Approximate values from a learned model for possibly hypothetical materials:

TiPbO₃ (No. 87); ML-r2SCAN meta-GGA (remark: without LO-TO splitting); highest-frequency Γ mode without LO–TO splitting 818 cm⁻¹
Fm-3m ErAs(100) on P-3m1 CaMg2N2(0001); ML-r2SCAN+rVV10 (remark: this method failed a lab check); work per unit area to separate the interface into two free surfaces 0.89 J m-2